| Crystal | Symmetry | Case | Method | Remark | Result |
|---|---|---|---|---|---|
| Nb4Si3 (211) | I-43d | - | ML-RPBE | - | adsorption energy of CO by RPBE -1.90 eV |
| Si(110) contacted by RhPb | - | - | ML-r2SCAN | - | interface energy -0.71 J/m² |
| Nb(110)/Te2O5(001) stack | - | - | ML-r²SCAN+rVV10 with HSE06 band edges | this method failed a lab check | electron barrier 0.54 eV |
| a-GeTeS (atomic ratio Ge:Te:S = 44:4:52) | - | - | ML-r²SCAN+D3 | a learned potential made the glass | formation energy -0.20 eV/atom |
| BaBiO(BO3) | C2/m | - | ML-r2SCAN | - | electron effective mass 0.92 m_e |
| β-Ga2O3(010) contacted by Ho | - | - | ML-r2SCAN | - | interface energy -6.16 J/m² |
| a-Si–Al–Mg–O (20.4 at.% Si, 13.5 at.% Al, 2.6 at.% Mg and 63.6 at.% O) | - | - | an ML model of a learned potential | - | density 2.43 g/cm³ |
| Al2Ba3N4 (111) | Pnna | from the bulk band edges | ML-HSE06 | - | ionization potential 2.19 eV |
| bilayer TaSe2 in the 1T phase | - | - | ML-r²SCAN+rVV10 | this method failed a lab check | work of separation 0.359 J/m² |
| a-Al–Si–Sr–O–N (19.6 at.% Al, 16.6 at.% Si, 2.3 at.% Sr, 54.7 at.% O and 6.8 at.% N) | - | - | ML-r2SCAN | a learned potential made the glass | estimated gap with tail states 3.73 eV |
| amorphous Ge14S63Ta23 | - | - | ML-r²SCAN+rVV10 | a learned potential made the glass | density 5.16 g/cm³ |
| a-GeSeS (atomic ratio Ge:Se:S = 50:28:22) | - | - | ML-r2SCAN | a learned potential made the glass | static dielectric constant 19.1 |
| CCrNi | C2/m | neutral nickel vacancy, Ni-rich chemical potentials | ML-PBEsol | - | formation energy 1.59 eV |
| monolayer GaTe on Ir(100) | - | - | ML-r²SCAN+rVV10 with HSE06 band edges | this method failed a lab check | electron barrier 0.92 eV |
| AgBa2Sb | Fm-3m | substitutional carbon on the antimony site | ML-r²SCAN+rVV10 with HSE06 band edges | further charges may be stable | transition level above valence band (0/-1) 0.19 eV |
| LiCa2YZr2Ti2O12 | P42 | - | ML-r2SCAN | without LO-TO splitting | highest zone-center phonon 811 cm-1 |
| aluminum | - | single scandium impurity atom | ML-r2SCAN | - | heat of solution from its element -1.22 eV |
| Au2BaNbS4 | I4/mmm | - | ML-r²SCAN+rVV10 | - | shear modulus 19.1 GPa |
| Ge5O(AsO4)6 | R-3 | (01-12) surface | ML-r2SCAN | - | ionization potential 8.48 eV |
| CCr3Mn3 (100) | Fd-3m | - | ML-r2SCAN | - | work function 4.03 eV |
| BiIn15N16 | Im-3m | (110) surface | ML-r2SCAN | - | ionization potential 4.66 eV |
| Al2Ru3Si3 | P-1 | substitutional niobium on the aluminum site | ML-r²SCAN with HSE06 band edges | further charges may be stable | transition level above valence band (0/-1) 0.37 eV |
| Co3Mn2O8Zn3 | Pm | - | ML-r2SCAN | - | shear modulus 42.7 GPa |
| K2S2Se | P21/c | substitutional nitrogen on the sulfur site | ML-HSE06 | further charges may be stable | transition level above valence band (+1/0) 0.59 eV |